ML-DFT-r2SCAN predicts that Co2Fe3Ge in C2/m has a shear modulus of 91 GPa.